# Estimates from a network trained on simulations for real and hypothetical materials (not calculations)

| compound | symmetry | system | method | remark | result |
|---|---|---|---|---|---|
| monoclinic CrTa2O5N | Pm | - | ML-r2SCAN+U | - | K_0 228 GPa |
| triclinic Ba3PbN2Cl2 | P-1 | (212) surface plane | ML-r2SCAN+rVV10 | - | specific surface energy 0.42 J/m^2 |
| monoclinic TiVPd2Si2 | P21/m | interchange of one V atom and one Pd atom, charge: 0 | ML-r2SCAN | - | swap energy ΔE_swap for two nearby atoms 0.88 eV |
| Pt6Fe5Ge7 | Ama2 | - | ML-r2SCAN | - | K_0 147 GPa |
| Li2Ag4Te3 | P-3m1 | - | ML-HSE06 | - | ε_inf 9.0 |
| ZnHf5N6 | C2/m | (10-1) surface | ML-r2SCAN | - | specific surface energy 1.48 J/m^2 |
| a-Hf-Ti-O-N (cation ratio Hf:Ti = 80:20, N/(N+O) = 0.29) | - | - | ML-r2SCAN+rVV10 | a learned potential made the glass | mass per unit volume 8.87 g cm⁻³ |
| CaSnF6(01-12)/ScPdSb(110) junction | - | - | ML-r2SCAN+rVV10 with HSE06 band edges | - | barrier height for holes going from CaSnF6 to ScPdSb -7.03 eV |
| YIn4GaN6 | Pmc21 | neutral N vacancy, N-rich | ML-r2SCAN | - | formation energy 0.82 eV |
| tetragonal calcium magnesium tungstate (Ca2MgWO6) | I4/m | Mg-on-Ca antisite defect, in the growth environment that most promotes this defect | ML-r2SCAN with HSE06 band edges | further charges may be stable | E_form (E_F at midgap) 1.06 eV |
| film of Pt(001) on scheelite-type SrMoO4(001) | - | - | ML-r2SCAN+rVV10 with HSE06 band edges | - | n-type Schottky barrier height 1.60 eV |
| a-Si0.31Ga0.23Ta0.23Ge0.23Ox | - | - | ML-r2SCAN with HSE06's shift | a learned potential made the glass; this method failed a lab check | estimated Tauc gap energy E_T 5.12 eV |
| tetragonal Ti4Mn3Ga10FeGe5 | P-4m2 | - | ML-r2SCAN | - | ΔE_f -0.28 eV/atom |
| monoclinic Cu2Ag4Sn2Se3S2O3 | C2 | - | ML-r2SCAN+rVV10 | - | plasma energy ħω_p 1.62 eV |
| amorphous Ti0.6Y0.4O1.8 on InGaAs2 | - | - | ML-r2SCAN with hybrid band edges | a learned potential made the glass; this method failed a lab check | electron injection barrier 1.91 eV |
| YPt3(100)/NiSi(111) | - | - | ML-r2SCAN+rVV10 | this method failed a lab check | ideal work of separation (W_sep) 4.32 J/m^2 |
| tetragonal Ag4SiAs8 | I41/a | interchange of one Ag atom and one Si atom, charge: 0 | ML-r2SCAN | - | swap energy ΔE_swap for two nearby atoms 1.98 eV |
| tetragonal CaNi2P2 | I4/mmm | - | ML-r2SCAN | - | shear elastic modulus 82 GPa |
| Y5Sn3 on a GaN(10-10) substrate | - | - | ML-r2SCAN with HSE06 band edges | this method failed a lab check | n-type Schottky barrier height 0.86 eV |
| orthorhombic Y2Pd2As | Cmmm | (010) surface plane | ML-r2SCAN | - | ΔE_OOH* (r2SCAN) 1.95 eV |
| Fm-3m YN(100) on P43212 ZnP2(001) | - | - | ML-r2SCAN+rVV10 with HSE06 band edges | - | barrier height for holes going from YN to ZnP2 0.01 eV |
| CsNO3 | R3m | - | ML-r2SCAN | - | ε_inf 2.27 |
| orthorhombic La4Pt3Zn | Pmm2 | - | ML-r2SCAN | - | estimated bandgap 0.00 eV |
| orthorhombic Zn7P10 | Fdd2 | O on the P site, in the growth environment that most promotes this defect | ML-r2SCAN with HSE06 band edges | further charges may be stable | E_form (E_F at midgap) 1.68 eV |